Estimates, from a fitted model

Columns: ML-estimated shear modulus [gigapascals]; ML-estimated thermal conductivity [W/(cm K)]
Ge2Gd5Sn2 38.5, 0.0234
Al0.12Ga0.88As 45.3, 0.120
I2O7 23.7, 0.056
PrLa3B4O12 (C2/c) 48.5, 0.0255
Li2BNO5 25.9, 0.0260
Ca3Dy2Al2PdO11 84, 0.0209
Dy0.9Ca0.1MnO3 75, 0.0285
ZnSi2Ir2 85, 0.216
Al2Se 30.1, 0.227
Ti2AlSi 78, 0.264
In0.94Bi0.06 8.2, 0.243
Sn2Co5C3 90, 0.109
Nb0.81Hf0.19 31.8, 0.218
SnYbPr 30.6, 0.0203
VNbCa 26.5, 0.163
In6As 12.3, 0.185